# Neural-network predictions for known or invented materials

With ML-HSEsol, we obtain for Cd2HgMgSe4 (space group I-42m) (remark: without LO-TO splitting) a top zone-centre optical mode of 288 cm^-1.

Calculations on Zr3Ir on AlGaN2(000-1) with ML-r2SCAN with HSE06 band edges (remark: this method failed a lab check) yield an n-SBH of 1.56 eV.

With ML-HSE06 on a learned potential's paths, we obtain for Cu migration by the vacancy mechanism in LaCuTe2 (space group R-3m) (charge: 1, path: the easiest) a diffusion barrier of 0.94 eV.

Calculations on a V_{Ag} (q = 0) center in GaZn2AgSe4 (space group I-42m) (Ag-rich) with ML-r2SCAN+rVV10 yield an E_f of 0.84 eV.

Calculations on ScB2 on AlGaSb2(110) with ML-r²SCAN yield an interfacial energy per unit area (γ_int) of 1.21 J m-2.

Calculations on Sn6Ca3Se5S10 (space group P2/c) with ML-r2SCAN+rVV10 yield an effective mass (holes) of 1.12 m₀.

Calculations on In vacancy migration in AgIn3 (space group Pm-3m) (path: the easiest) with ML-r2SCAN on a learned potential's paths yield a diffusion barrier of 0.19 eV.

Calculations on an InBiTeSe(0001) slab (space group R-3m) with ML-RPBE yield an adsorption energy of atomic hydrogen at the GGA-RPBE level of 1.12 eV.

Calculations on a SnGaCu2(001) slab (space group P21/m) with ML-r²SCAN yield a WF of 4.41 eV.

With ML-r²SCAN, we obtain for a film of crystalline W3Sc on a-HfO2 (remark: a learned potential made the glass) a work per unit area to separate the interface without relaxation of 3.78 J m-2.

With ML-HSE06, we obtain for Ga12CaO19 (space group P63/mmc) a high-frequency relative permittivity of 3.67.

With ML-r²SCAN, we obtain for the (0001) surface of Ta4C3O (space group R-3m) a WF of 4.93 eV.